A fitted model's guesses for known or invented materials (not first-principles results).

When InC2O4·2H2O [No. 70] is calculated with ML-HSE06, the estimated band-gap energy is 5.07 eV. When ScCd35O36 [No. 156] is calculated with ML-HSE06, the estimated band-gap energy is 0.00 eV.